# Estimates from a network trained on simulations for possibly hypothetical materials

formula  space group  case  method  remark  result
AgBe₂GaS₄  I4̄2m, tetragonal  temperature: 300  ML-r²SCAN  -  r2SCAN-BTE orientationally averaged lattice thermal conductivity at room temperature in the isotopically pure limit 7.6 W/m·K
Na₂Ca₂ZnGeAs₄  C2/m, monoclinic  (401̄)-oriented surface  ML-r²SCAN  -  ionization potential 3.41 eV
GeAs₄Se₇  P3̄m1, trigonal  V_As  ML-r2SCAN+rVV10 with HSE06 band edges  further charges may be stable  acceptor level (1-/0) above Ev 0.01 eV
BaTi₂Ni₂O₇  R3c, rhombohedral  -  ML-r²SCAN  -  effective mass of holes 6.4 m_e
LiFe₂GeSe₄S₂  Pc, monoclinic  Ge vacancy (V_Ge) diffusion, ion charge: 3, path: the easiest  ML-HSE06 on a learned potential's paths  -  migration energy barrier 1.14 eV
BaBeB₄O₈  P6₃mc, hexagonal  neutral V_O, oxygen chemical potential at its upper limit  ML-r²SCAN  -  E_f 6.54 eV
Al2Cu2Zn  Immm  (011) surface  ML-r²SCAN  -  electron work function 4.36 eV
a-Al₀.₈B₀.₂O₁.₅/1L-MoSe₂ insulator-semiconductor interface  -  -  ML-r2SCAN with hybrid band edges  a learned potential made the glass; this method failed a lab check  CBO (Al₀.₈B₀.₂O₁.₅ minus MoSe₂) 1.94 eV
solid solution of gold in iridium at a temperature of 550 K  -  -  ML-r²SCAN  -  segregation free energy at grain boundaries (ΔF_seg) -0.71 eV
Co2FeAu3O6  C2/m  -  ML-r2SCAN+U and HSE06  -  clamped-ion dielectric permittivity ε(∞) 9.1
CuScO2  R-3m  Ir on Cu's site  ML-HSE  further charges may be stable  acceptor level (1-/0) above Ev 2.38 eV
MnGaAsO₄  P4₁22, tetragonal  -  ML-r2SCAN+U  -  effective mass of holes 7.0 m_e
Zn3BeS4  I-42m  Li on Zn's site  ML-r2SCAN with HSE06 band edges  further charges may be stable  acceptor level (1-/0) above Ev 0.32 eV
Mg2HgBeSe4  I-42m  -  ML-HSE  -  clamped-ion dielectric permittivity ε(∞) 5.63
non-crystalline Si₇₃C₂₇ (mass density 2.656 g cm⁻³)  -  -  ML-r2SCAN+rVV10  a learned potential made the glass  Young's modulus 179 GPa
a-NYO₄/GaN insulator-semiconductor interface  -  -  ML-r2SCAN with hybrid band edges  a learned potential made the glass; this method failed a lab check  CBO (NYO₄ minus GaN) 1.77 eV
In0.0625Al0.6875Ga0.25Sb/In0.0625Al0.9375Sb on GaSb(110)  -  -  ML-HSE06+SOC  this method failed a lab check  electron barrier from In₀.₀₆₂₅Al₀.₆₈₇₅Ga₀.₂₅Sb into In₀.₀₆₂₅Al₀.₉₃₇₅Sb -0.01 eV
NbMo₃(PO₄)₆  P1, triclinic  -  ML-HSE  -  predicted VBM–CBM gap 1.19 eV
cubic ZnSe (110)/hexagonal ZnO (101̄0)  -  -  ML-r2SCAN+rVV10  this method failed a lab check  W_sep 0.77 J m-2
non-crystalline Ga₅₆Si₄₄  -  -  ML-r2SCAN+D3  a learned potential made the glass  formation energy -0.49 eV/atom
BaCaFeNbO6  Cc  (010) surface  ML-r²SCAN  -  E_surf 1.11 J m-2
cubic Cu (111) contact on cubic SrO (100)  -  -  ML-r2SCAN+rVV10 with HSE06 band edges  this method failed a lab check  n-type Schottky barrier height 2.27 eV
RhV₂Te₆  P1̄, triclinic  -  ML-r²SCAN  -  predicted VBM–CBM gap 0.00 eV
Y₅Ti₂O₁₂  C2/m, monoclinic  (100)-oriented surface  ML-r²SCAN  -  E_surf 1.21 J m-2